non-crystalline Ta$_{0.65}$Zn$_{0.18}$Ba$_{0.11}$Hf$_{0.06}$O$_{2.035}$ was studied in ML-r²SCAN+rVV10 (remark: a learned potential made the glass), where its density equals 7.41 g/cm³. non-crystalline Ge$_{0.61}$Te$_{0.32}$S$_{0.07}$ was studied in ML-r²SCAN+rVV10 (remark: a learned potential made the glass), where its density equals 5.25 g/cm³. non-crystalline In$_{0.15}$Sb$_{0.65}$S$_{0.2}$ was studied in ML-r²SCAN+rVV10 (remark: a learned potential made the glass), where its density equals 5.75 g/cm³. non-crystalline Ge$_{0.66}$B$_{0.23}$Si$_{0.11}$O$_{1.885}$ was studied in ML-r²SCAN+rVV10 (remark: a learned potential made the glass), where its density equals 3.16 g/cm³.